Machine-learning estimates, not calculations

Calculations on Fe on Hf's site next to interstitial N in monoclinic HfO2 with ML-predicted HSE06 yield a binding energy (positive if they attract) (Fe_Hf(0) + N_i(+2) → Fe_Hf–N_i(+2)) of 1.31 eV.

Calculations on Ga on Si's site next to Sb on Si's site in α-quartz SiO2 with estimated HSE06 yield a fixed-charge binding energy for Ga_Si(-1) + Sb_Si(+1) → Ga_Si–Sb_Si(0) of 1.16 eV.

With ML-HSE06, we obtain for one Lu atom in place of a host Ga atom and Cl at an interstitial site on neighbouring sites in wurtzite GaN a binding energy evaluated at mid-gap of 0.39 eV.

With surrogate HSE06, we obtain for substitutional Ti on the Zr site next to the Ti-on-Zr substitution in monoclinic ZrO2 a binding energy (positive if they attract) (Ti_Zr(-1) + Ti_Zr(0) → Ti_Zr–Ti_Zr(-1)) of 0.14 eV.